Learned estimates of DFT results (not calculations)

ML-DFT (r2SCAN) predicts that LiMnCu2P2 in P-3m1 has a min. plasma freq. of 2.51 eV.
ML-DFT (r2SCAN) predicts that Ba3Ag2Pt4 in Pnnm, #58 has a min. plasma freq. of 1.69 eV.
ML-DFT (r2SCAN) predicts that Bi3RuC4 in C2/m, #12 has a min. plasma freq. of 1.87 eV.
ML-DFT (r2SCAN) gives Rh2TiAl3 in P4/mmm, #123 a min. plasma freq. of 3.18 eV.
ML-DFT (r2SCAN) gives Ta3Mn4Ni22Ir2Au4 in P-31c, #163 a min. plasma freq. of 1.82 eV.
ML-DFT (r2SCAN) gives Ca2CoPt3Ga4 in P-4m2, #115 a min. plasma freq. of 2.60 eV.
ML-DFT (r2SCAN) gives Ba2CdTaO6 in C2/m a min. plasma freq. of 1.67 eV.
ML-DFT (r2SCAN) predicts that MnSn6H3 in P1 has a min. plasma freq. of 1.12 eV.
ML-DFT (r2SCAN) gives Ta2Mo3 in R-3m, #166 a min. plasma freq. of 6.08 eV.
ML-DFT (r2SCAN) predicts that ScMgRh2Zn2 in P-3m1 has a min. plasma freq. of 4.20 eV.
ML-DFT (r2SCAN) gives LaRh2Mg2 in P4/nmm a min. plasma freq. of 3.01 eV.
ML-DFT (r2SCAN) gives Hf4CrLa5 in P4/mmm, #123 a min. plasma freq. of 1.79 eV.
ML-DFT (r2SCAN) gives TaNbAs in Pnma, #62 a min. plasma freq. of 3.67 eV.
ML-DFT (r2SCAN) gives Zr4CuBi2O7 in P-62m, #189 a min. plasma freq. of 0.26 eV.
ML-DFT (r2SCAN) predicts that Li3Mg2ZnIn2Au12 in P1, #1 has a min. plasma freq. of 5.01 eV.
ML-r2SCAN+rVV10 gives Y5CuTe4 in I4/mmm, #139 a min. plasma freq. of 1.54 eV.
ML-DFT (r2SCAN) gives CoNi9Ga2 in P4/mmm, #123 a min. plasma freq. of 3.77 eV.
ML-DFT (r2SCAN) predicts that ZrSc2Zn6Ge3Rh12 in Cm, #8 has a min. plasma freq. of 3.05 eV.
ML-DFT (r2SCAN) predicts that SrScB4N4 in P4/mmm, #123 has a min. plasma freq. of 2.03 eV.
ML-r2SCAN+rVV10 gives PtPSe4 in C2/m, #12 a min. plasma freq. of 1.68 eV.
ML-DFT (r2SCAN) gives Y2AgGa2 in P4/mbm, #127 a min. plasma freq. of 3.30 eV.
ML-DFT (r2SCAN) predicts that O4AuZnC2 in P-6m2, #187 has a min. plasma freq. of 0.08 eV.
ML-DFT (r2SCAN) gives Gd3Ni7B2 in R-3m a min. plasma freq. of 2.38 eV.
ML-r2SCAN+rVV10 gives MnAuO2 in P2_1/m, #11 a min. plasma freq. of 0.71 eV.